Q: What does ML-r2SCAN+rVV10 with HSE06 band edges give for I-42m Cu2ZnGeS4 (110) contacted by Fm-3m Au (110) (remark: this method failed a lab check)?
A: The n-SBH is 0.8 eV.

Q: What does ML-RPBE give for the La3CoSi2(210) surface (Pnma)?
A: The N adsorption energy (RPBE) is -1.6 eV.